Learned estimates of DFT results.

ML-r²SCAN+rVV10 on a learned potential's paths run on ScMnSe3 (space group C2/m), diffusion of interstitial manganese, ion charge: 2, path: the easiest finished: migration energy = 0.94 eV
ML-r²SCAN on a learned potential's paths run on Fe4Ca (space group I4/m), Fe migration by the vacancy mechanism, path: the easiest finished: migration energy = 0.64 eV
ML-HSE06 on a learned potential's paths run on SnBa6O8 (space group F-43m), barium diffusion via vacancies, ion charge: 2, path: the easiest finished: migration energy = 0.94 eV
ML-r²SCAN on a learned potential's paths run on NiTe2 (space group Pa-3), tellurium diffusion via vacancies, path: the easiest finished: migration energy = 1.29 eV